Approximate values from a learned model for materials that may not exist (not calculations).

## ZnTe(001) with a TiN overlayer
ML-r2SCAN results
interfacial energy: 1.47 J/m²

## CdZnTe2(001) with a Ti2Ga3 overlayer
ML-r2SCAN results
interfacial energy: 0.78 J/m²

## AlGaN2(0001) with a Nb3Pt overlayer
ML-r2SCAN results
interfacial energy: 0.85 J/m²

## InGaP2(001) with a Nb3Ga2 overlayer
ML-r2SCAN results
interfacial energy: 0.31 J/m²

## Ni2In3 on InAs(001)
ML-r2SCAN results
interfacial energy: 0.84 J/m²

## BeTe(110) with a Sc3In overlayer
ML-r2SCAN results
interfacial energy: -0.65 J/m²

## BAs(110) with a GdB2 overlayer
ML-r2SCAN results
interfacial energy: 0.65 J/m²

## N-terminated diamond(001) with a CaGe overlayer
ML-r2SCAN results
interfacial energy: 2.10 J/m²

## CdS(000-1) with a W2B overlayer
ML-r2SCAN results
interfacial energy: 1.62 J/m²

## CdS(10-10) with an Y5Si3 overlayer
ML-r2SCAN results
interfacial energy: -1.99 J/m²

## GaAs(001) with a Cr3Ga overlayer
ML-r2SCAN results
interfacial energy: 1.71 J/m²

## CdTe(110) with a Pb overlayer
ML-r2SCAN results
interfacial energy: 0.28 J/m²

## Ag3Sn on SiGe(001)
ML-r2SCAN results
interfacial energy: 0.74 J/m²

## AlGaAs2(110) with a La overlayer
ML-r2SCAN results
interfacial energy: -3.16 J/m²

## AlN(10-10) with a Hf2Si overlayer
ML-r2SCAN results
interfacial energy: 2.07 J/m²

## Ti3Sb on GaP(110)
ML-r2SCAN results
interfacial energy: -0.29 J/m²